Surrogate-model predictions

When brownmillerite Ba$_{2}$In$_{2}$O$_{5}$(100) with a bcc Cr(100) overlayer is calculated with ML-predicted r2SCAN+rVV10 (remark: this method failed a lab check: work of separation), the work per unit area to separate the interface into two free surfaces is 3.5 J/m2. We ran ML-predicted r2SCAN+rVV10 on cubic Ir(111) with an orthorhombic Ti$_{6}$Ge$_{5}$(011) overlayer and found that its work per unit area to separate the interface into two free surfaces is 4.8 J/m2. When monoclinic MgWO$_{4}$(110) with a cubic YZn(110) overlayer is calculated with ML-predicted r2SCAN+rVV10 (remark: this method failed a lab check: work of separation), the work per unit area to separate the interface into two free surfaces is 2.2 J/m2. When L12 HfIr$_{3}$(100) with a cubic Yb(100) overlayer is calculated with ML-predicted r2SCAN+rVV10, the work per unit area to separate the interface into two free surfaces is 3.4 J/m2. We ran ML-predicted r2SCAN+rVV10 on bcc K(110) with a bcc Cr(110) overlayer and found that its work per unit area to separate the interface into two free surfaces is 1 J/m2. We ran ML-predicted r2SCAN+rVV10 on C2/m TaAs2(20-1) on F-43m NiMnSb(110) and found that its work per unit area to separate the interface into two free surfaces is 2 J/m2. We ran ML-predicted r2SCAN+rVV10 on SiO$_{2}$(100) [P4$_{1}$2$_{1}$2] with a tetragonal Hf$_{2}$Si(001) overlayer (remark: this method failed a lab check: work of separation) and found that its work per unit area to separate the interface into two free surfaces is 3.1 J/m2. When hexagonal LiPd(10-10) with a hexagonal CuS(0001) overlayer is calculated with ML-predicted r2SCAN+rVV10, the work per unit area to separate the interface into two free surfaces is 2 J/m2. When R-3m CuInO2(01-12) on P42/mnm TiO2(110) is calculated with ML-predicted r2SCAN+rVV10, the work per unit area to separate the interface into two free surfaces is 0.7 J/m2. We ran ML-predicted r2SCAN+rVV10 on cubic MgAu(111) with an orthorhombic Ag$_{3}$Sn(100) overlayer and found that its work per unit area to separate the interface into two free surfaces is 1.7 J/m2. When P21/c MoO2(100) on R-3m RbLuO2(0001) is calculated with ML-predicted r2SCAN+rVV10 (remark: this method failed a lab check: work of separation), the work per unit area to separate the interface into two free surfaces is 0.4 J/m2. We ran ML-predicted r2SCAN+rVV10 on Li(110) on ZrSi(111) (FeB structure) (remark: this method has passed no lab check, and failed one on pairs that react) and found that its reversible work per unit area to separate the interface into two free surfaces is 1.9 J/m2.